Surrogate-model predictions

Compound, Theory, Remark, Result
YPd3(100) on top of LaZn(110), estimated r2SCAN+rVV10, -, ideal work of separation (W_sep) 3.24 J m-2
aluminum arsenate (01-12) on top of tin dioxide (110), estimated r2SCAN+rVV10, -, ideal work of separation (W_sep) 1.48 J m-2
Cmcm YSi(010) on Fm-3m Pd(100), estimated r2SCAN+rVV10, -, ideal work of separation (W_sep) 3.71 J m-2
I4/mmm VNi3(101) on F-43m VFeSb(100), estimated r2SCAN+rVV10, this method failed a lab check: work of separation, ideal work of separation (W_sep) 4.11 J m-2
indium(001) on top of beryllium fluoride (10-11), estimated r2SCAN+rVV10, this method failed a lab check: work of separation, ideal work of separation (W_sep) 0.43 J m-2
fcc cobalt(110) on top of rhombohedral germanium telluride (11-20), estimated r2SCAN+rVV10, this method failed a lab check: work of separation, ideal work of separation (W_sep) 2.59 J m-2
ruthenium dioxide (100) on top of niobium arsenide (103), estimated r2SCAN+rVV10, -, ideal work of separation (W_sep) 1.66 J m-2
Pm-3m VTc(111) on I41/amd Mo2N(001), estimated r2SCAN+rVV10, -, ideal work of separation (W_sep) 4.21 J m-2
trititanium aluminide (0001) on top of aluminum fluoride (0001), estimated r2SCAN+rVV10, this method failed a lab check: work of separation, ideal work of separation (W_sep) 1.75 J m-2
magnesium(10-11) on top of tetragonal molybdenum dioxide (101), estimated r2SCAN+rVV10, -, ideal work of separation (W_sep) 2.05 J m-2
chromium aluminum carbide (0001) on top of triiron aluminide (111), estimated r2SCAN+rVV10, -, ideal work of separation (W_sep) 4.88 J m-2
potassium(110) coating on lead tungstate (101) (scheelite structure), estimated r2SCAN+rVV10, this method failed a lab check: a work of adhesion's change between two substrates, separation work 0.76 J m-2